Machine-learning estimates, not calculations

* hexagonal NiSb(0001) on an orthorhombic Ca3GeO(110) substrate: surrogate r2SCAN+rVV10 (remark: this method failed a lab check: work of separation) work of separation 2.2 J/m²
* Sr-terminated orthorhombic perovskite-type SrZrO3(101) covered by Cu3Au(111): surrogate r2SCAN+rVV10 (remark: this method failed a lab check: a work of adhesion's change between two substrates) work of separation 1.3 J/m²